Approximate values from a learned model for known or invented materials (not calculations)

ML-hybrid DFT (HSE06) run on amorphous Al53Mg37La10 oxide (remark: a learned potential made the glass) finished: predicted band gap Eg including band-tail states = 4.97 eV
ML-DFT (r2SCAN) run on amorphous Si94La6 oxynitride with 29% N (remark: a learned potential made the glass) finished: formation energy E_f = -2.33 eV/atom
ML-hybrid DFT (HSE06) run on amorphous Ta–Y–Si–Ti–O (12.9 at.% Ta, 11.9 at.% Y, 6.3 at.% Si, 2 at.% Ti and 66.8 at.% O) (remark: a learned potential made the glass) finished: predicted band gap Eg including band-tail states = 4.81 eV
ML-r²SCAN+rVV10 run on Os(0001)/PtSi(011) interface (remark: this method failed a lab check) finished: ideal work of separation (W_sep) = 3.50 J/m^2